Estimated by a model fitted to DFT

| Formula | Symmetry | Case | Method | Result |
|---|---|---|---|---|
| wurtzite GaN | - | Sc on Ga's site next to Zr on Ga's site | surrogate HSE06 | binding energy (positive if they attract) (Sc_Ga(0) + Zr_Ga(+1) → Sc_Ga–Zr_Ga(+1)) 0.09 eV |
| monoclinic ZrO2 | P21/c | vacancy left by a missing Zr atom and one P atom in place of a host O atom on neighbouring sites | ML-predicted HSE06 | complex binding energy with E_F at mid-gap 5.42 eV |
| monoclinic HfO2 | - | B on Hf's site next to interstitial Be | ML-predicted HSE06 | binding energy (positive if they attract) (B_Hf(0) + Be_i(+2) → B_Hf–Be_i(+2)) 1.48 eV |
| bixbyite In2O3 | Ia-3 | complex of one Be atom in place of a host In atom and a single Zn atom replacing In at nearest-neighbour separation | ML-predicted HSE06 | equilibrium binding energy at the host's own trapped hole's level 0.83 eV |
| 4H-SiC | - | Se in place of one Si atom beside Al at a C site | estimated HSE06 | binding energy (positive if they attract) (Al_C(-1) + Se_Si(+1) → Al_C–Se_Si(0)) 1.71 eV |
| zinc-blende AlAs | - | one Ti atom in place of a host Al atom as a nearest neighbour of substitutional Ga on the As site | ML-HSE06 | reaction energy gain for Ga_As(-1) + Ti_Al(+1) → Ga_As–Ti_Al(0) 0.87 eV |
| wurtzite AlN | P63mc | Ta on the Al sublattice and Hf occupying one Al site side by side | estimated HSE06 | pair binding energy (Hf_Al(-1) + Ta_Al(0) → Hf_Al–Ta_Al(-1)) 1.75 eV |
| zircon-type ZrSiO4 | - | 1NN complex of C at a site normally held by Si with Ba substituting for Zr | ML-HSE06 | energy gain upon Ba_Zr(0) + C_Si(0) → Ba_Zr–C_Si(0) 1.53 eV |
| zinc-blende GaAs | - | nearest-neighbour configuration of the Ti-on-Ga substitution and C occupying one As site | ML-HSE06 | equilibrium binding energy at the conduction band's bottom 0.07 eV |
| C-type Sc2O3 | - | substitutional Ca on the Sc sublattice paired with Ta replacing a Sc atom | surrogate HSE06 | pair binding energy (Ca_Sc(-1) + Ta_Sc(+1) → Ca_Sc–Ta_Sc(0)) 0.38 eV |
| zinc-blende CdTe | F-43m | nearest-neighbour configuration of substitutional Sc on the Cd site and N on the Te sublattice | surrogate HSE06 | binding energy of the complex formed via N_Te(-1) + Sc_Cd(+1) → N_Te–Sc_Cd(0) 0.54 eV |
| wurtzite ZnO | - | S on the O site paired with a Sn_Zn substitution | ML-estimated HSE06 | binding energy (positive if they attract) (S_O(0) + Sn_Zn(+1) + e⁻ → S_O–Sn_Zn(0)) -0.01 eV |
| α-quartz SiO2 | - | complex of a copper atom at an interstitial site and a Cu_i interstitial | ML-predicted HSE06 | binding energy for all-neutral constituents 3.8 eV |
| 2H-WSe2 | P63/mmc | Ta on the W sublattice adjacent to the Fe-on-W substitution | ML-estimated HSE06 | binding energy at E_F = mid-gap -0.05 eV |
| diamond-cubic Ge | Fd-3m | Li on Ge's site next to interstitial Mn | ML-HSE06 | binding energy in the neutral charge state 2.47 eV |
| anatase TiO2 | - | Be at a site normally held by Ti immediately neighbouring substitutional B on the Ti site | ML-predicted HSE06 | binding energy (positive if they attract) (B_Ti(-1) + Be_Ti(0) → B_Ti–Be_Ti(-1)) 0.74 eV |